Surrogate-model predictions

LaNi2(100) [Fd-3m] on a Nb3B4(001) [Immm] substrate was studied in ML-r²SCAN+rVV10, where its work of separation equals 3.5 J/m².
TcP3(100) [Pnma] on a BaAu2O4(100) [I41/a] substrate was studied in ML-r²SCAN+rVV10, where its work of separation equals 3.2 J/m².